Crystal & Theory & Remark & VBO (first layer relative to the second layer) [eV] \\
\hline
Al0.125Ga0.875As0.375Sb0.625/In0.5625Al0.0625Ga0.375As interface (substrate: InP(001)) & ML-HSE06+SOC & this method failed a lab check & 0.49 \\